Surrogate-model predictions

## cubic LaP (100)/cubic SnF3 (100) stack
ML-r²SCAN+rVV10 results
W_sep: 0.85 J/m2